All values below are estimates from a machine-learned model of what the named method would give, not calculations or measurements. Some random noise has been added.

Note that the surrogate r²SCAN relaxed work of separation for palladium(001) on magnesium oxide (110) with F impurities at 1.2e15 cm⁻² between them (remark: not checked against measurements) is about 2.17 J/m2.
This section concerns the iridium(111)/osmium diboride (210) stack with B at an areal density of 12.6 nm^-2 between the layers (remark: this method has passed no lab check, and failed one on pairs that react), whose relaxed work of adhesion in surrogate r2SCAN+rVV10 is 3.64 J/m2.
Question: For a dopant-vacancy complex of composition Ga4V in Ge with an extra Ru atom between lattice sites attached, what is the attachment energy (one extra neutral interstitial joining a neutral cluster, positive if bound) in surrogate HSE? Answer: 2.53 eV.
Using surrogate r²SCAN, we find that the dopant segregation energy (best interface site relative to the semiconductor interior, negative if the interface is preferred) for Ta at an interstitial site at the silicon(110) face beneath a layer of HfW2 (relaxed from COD 1538989) (remark: an idealized interface) is -2.39 eV.
Method: surrogate HSE; property: binding energy (energy released when two neutral defects form a neutral pair); structure: tungsten diselenide monolayer containing a single Pt adatom and an added B atom on top of the layer as nearest neighbours; value: 1.5 eV.
The surrogate r²SCAN value of the film-substrate work of separation (including relaxation, with the impurity remaining on the surface where it is more stable) for the aluminum(111)/Ti-ended titanium diboride (0001) boundary decorated with 14.4 atoms/nm² of H (remark: not checked against measurements) is 1.0 J/m2.
In the surrogate HSE description of the O–Sn complex (Oᵢ–Sn_Ge) in Ge (germanium), the binding energy for neutral pair from neutral constituents (> 0 is attractive) is 0.0 eV.
The short answer is that the surrogate HSE interstitial detachment energy (cost of moving the added interstitial far from the cluster, all species neutral) for the dopant-decorated vacancy Be3V in Si after capturing an interstitial Au atom is 4.40 eV.
The surrogate HSE prediction for the total binding energy (neutral cluster relative to all its separate neutral parts, positive if bound) of a vacancy with one In and one Ga on neighbouring lattice sites in silicon (Si) is 3.3 eV.
Within the surrogate HSE approximation, the pair binding energy (neutral defects, > 0 is attractive) for the complex formed by an O monovacancy and interstitial Zn (V_O–Zn_i) in rutile TiO2 (P42/mnm) takes the value 0.0 eV.
Surrogate r²SCAN interfacial segregation energy (energy at the preferred interface site, taking the semiconductor interior as zero) for an extra O atom between lattice sites at the buried interface of Zr0.7La0.3O1.85-covered silicon(001) (remark: an idealized interface; a learned potential made the glass): -1.3 eV.
Density functional theory with surrogate r²SCAN puts the segregation energy (dopant energy at the best interface site minus that inside the semiconductor) for an interface between Zr0.9Y0.1O1.95 and silicon(001) containing Ni at an interstitial site (remark: an idealized interface; a learned potential made the glass) at about -0.22 eV.
The surrogate HSE number for the binding energy (positive if they attract) (between neutral defects) of the hafnium–scandium complex (Hf(Si)–Scᵢ) in Si (elemental silicon) is 1.1 eV.
At the surrogate r2SCAN+rVV10 level, the relaxed separation work for lanthanum(111) on Al-ended titanium aluminum carbide 312 (0001) with Cl at 0.89 monolayer coverage trapped beneath the film (remark: this method has passed no lab check, and failed one on pairs that react) is about 1.1 J/m2.
If you need the segregation energy (negative when the best interface site is more stable than a site inside the semiconductor) for a single Li interstitial at the boundary between silicon(111) and a film of Zr5Ge3 (remark: an idealized interface), surrogate r²SCAN gives about -0.76 eV.
